Estimated by a model fitted to DFT

Formula & Symmetry & System & Functional & Remark & +1/0 transition level relative to the CBM (downward) [eV] \\
\hline
HfZrO4 & Pc & Li_Hf-Y_Zr pair, an ordered alloy & ML-estimated HSE06 & shallow levels aren't counted & 4.99 \\